Rough figures, taken from calculations and perturbed at random.

Within the approximate HSE approximation, the metastable (+/0) donor level above the valence band for Sn on In's site next to a vacancy of Ga in InGaZnO4 (P2/m, an ordered alloy) (remark: the host may rearrange around Sn_In–v_Ga(+1)) takes the value about 1.0 eV.
The approximate HSE data give the binding energy of the complex (positive if bound) for neutral pair from neutral constituents for a substitutional aluminum impurity at the hafnium site complexed with a substitutional magnesium impurity at the hafnium site in o-hafnium oxide (Pca21) (remark: the host may rearrange around Al_Hf–Mg_Hf(0); the host may rearrange around Mg_Hf(0)) as 1.2 eV.
Within the approximate r²SCAN approximation, the work of separation W_sep without relaxation for the crystalline W3Ir/a-HfO2 interface, with 7 interfacial O atoms per nm² (remark: a learned potential made the glass) takes the value about 2.1 J/m^2.
Next is C on Si's site next to interstitial Cu in diamond cubic Si (Fd-3m) (remark: C_Si–Cu_i(0) is lower with its parts further apart; the host may rearrange around C_Si–Cu_i(-1)), where approximate r²SCAN puts the metastable (0/-) acceptor level above the valence band at 1.47 eV.
The predicted energy of segregation to the interface from within GaAs for germanium sitting on aluminum or gallium sites where the Al0.5Ga0.5As layer meets the underlying GaAs(001) (sheet concentration of 1.56×10¹⁴ atoms/cm²), using approximate HSE, is about -0.05 eV.
The short answer is that the approximate r²SCAN work of separation W_sep without relaxation for the Pb3Pt/a-HfO2 interface (remark: a learned potential made the glass) is about 0.17 J/m^2.
Note on La migration by the interstitial mechanism in GeO2 (P3121, α-quartz, charge +3): E_mig along [0 0 1] with approximate HSE is 0.6 eV.
Our approximate HSE06 + spin-orbit coupling estimate of the impurity segregation energy from the bulk for the amorphous Ti0.50(Si,Ge)0.50 contact to Si0.5Ge0.5 with Si replaced by P at film site 3 (sample 17, neighbouring atoms 3 Ti, 1 Ge and 2 Si) is about -0.87 eV.
Entry for a substitutional phosphorus impurity at the selenium site complexed with a substitutional phosphorus impurity at the selenium site in 2H-tungsten diselenide (P63/mmc) (remark: P_Se–P_Se(0) has its parts in two layers): approximate HSE binding energy of the complex (positive if bound) for neutral pair from neutral constituents = 0.24 eV.
Approximate HSE binding energy of the complex (positive if bound) for Fermi level at the conduction band minimum for a substitutional carbon impurity at the oxygen site complexed with a substitutional sulfur impurity at the oxygen site in beta-gallium oxide (C2/m): 0.54 eV.
At the approximate HSE level, the metastable (3-/4-) transition level below the conduction band for a substitutional calcium impurity at the lanthanum site complexed with the aluminum vacancy in rhombohedral lanthanum aluminate (R-3c) is about 4.0 eV.
In the case of interstitial arsenic (As_i) diffusion in lanthanum oxide (La2O3) (P-3m1, hexagonal, q=-1) (remark: The lowest form's or the saddle's largest moves, in the smaller cell and then in HSE06, add up to over 0.8 Å, so HSE06's value is less sure), the migration barrier ΔE_m in all three dimensions (upper limit) from approximate r²SCAN is about 1.2 eV.
Density functional theory with approximate r²SCAN puts the grain-boundary segregation free energy ΔG_seg for Cu in Au at 400 K at about -0.05 eV.
Based on approximate HSE, the binding energy of the complex (positive if bound) for neutral pair from neutral constituents for a substitutional aluminum impurity at the zinc site complexed with a substitutional lithium impurity at the zinc site in zinc selenide (ZnSe) is estimated at 3.2 eV.
